Values estimated by a neural network for known or invented materials:

| crystal | symmetry | case | method | remark | result |
|---|---|---|---|---|---|
| ZrS₃ monolayer/Ga(010) interface | - | - | ML-r2SCAN+rVV10 with HSE06 band edges | this method failed a lab check | φ_Bn 0.12 eV |
| interface of CaGeO₃ with BiAlO₃, (001) orientation, at the in-plane lattice constant of CaTiO₃ | - | - | an ML model of a dielectric-dependent hybrid with spin–orbit coupling | this method failed a lab check | band offset VBM(first layer) − VBM(second layer) -1.25 eV |
| TiSe₂(0001) deposited on Li₃P(0001) | - | - | ML-r2SCAN+rVV10 | this method failed a lab check | work of interfacial separation 0.66 J/m² |
| interface of GaAs₁₋ₓSbₓ (x = 0.8125) with Si₁₋ₓGeₓ (x = 0.90625), (001) orientation, at the in-plane lattice constant of Si₀.₇₅Ge₀.₂₅ | - | - | ML-HSE06 with spin–orbit coupling | this method failed a lab check | band offset VBM(first layer) − VBM(second layer) 0.43 eV |
| La₅CrPb₃ | P3m1 | - | ML-DFT-PBEsol | - | electron-phonon resistivity at 300 K 216 μΩ·cm |
| Na₆CaCuPt₂F₁₉ | Cm | - | ML-DFT-r2SCAN | - | static relative permittivity 6.54 |
| Rb₂HgTeSe | P2₁/m | - | ML-r2SCAN+rVV10 | - | electron effective mass m* 0.243 m_e |
| Y₃HfN₄ | R-3m | neutral N vacancy, N-rich growth conditions | ML-DFT-r2SCAN | - | energy of formation 4.36 eV |
| TlBa2InO5 | Ima2 | In migration by the vacancy mechanism, charge: 2, path: the easiest | ML-HSE06 on a learned potential's paths | - | diffusion energy barrier 1.61 eV |
| a-Ga₇₇Se₁₉S₄ (at.%) | - | - | ML-r2SCAN+rVV10 | a learned potential made the glass | formation energy -0.12 eV per atom |
| a-(SiO₂)₀.₅₆(ZrO₂)₀.₄(HfO₂)₀.₀₄ | - | - | ML-DFT-r2SCAN | a learned potential made the glass | zero-frequency dielectric constant 9.2 |
| PdZrS₂ | P6₃/mmc | - | ML-DFT-r2SCAN | - | modulus of elasticity in shear 26.9 GPa |
| interface of LaScO₃ with PbZrO₃, (001) orientation, at the in-plane lattice constant of LaYO₃ | - | - | an ML model of a dielectric-dependent hybrid with spin–orbit coupling | this method failed a lab check | band offset CBM(second layer) − CBM(first layer) -1.90 eV |
| Ca₃Pt | Pnma | neutral Ca vacancy, Ca-rich growth conditions | ML-DFT-r2SCAN | - | energy of formation 1.41 eV |
| amorphous Tm₀.₇Sn₀.₃O₁.₃₅ deposited on GaN | - | - | ML-r2SCAN with hybrid band edges | a learned potential made the glass; this method failed a lab check; 4f levels left out | conduction band offset (insulator relative to the semiconductor) 0.21 eV |
| interface of Si₁₋ₓGeₓ (x = 0.0625) with Si₁₋ₓGeₓ (x = 0.15625), (110) orientation, at the in-plane lattice constant of Si₀.₀₃Ge₀.₉₇ | - | - | ML-HSE06 with spin–orbit coupling | this method failed a lab check | band offset VBM(first layer) − VBM(second layer) -0.04 eV |